ML-r2SCAN meta-GGA gives Cu1 Ge4 Hf2 in Cmcm a largest principal plasma frequency of 4.2 eV. ML-r2SCAN meta-GGA gives Ca1 Si2 Y2 in P4/mbm a largest principal plasma frequency of 2.3 eV. ML-r2SCAN meta-GGA gives Ga4 Mg3 Pd2 in C2/m a largest principal plasma frequency of 6.3 eV. ML-r2SCAN meta-GGA gives Zr3AlB4Ru in Pmmm a largest principal plasma frequency of 3.7 eV.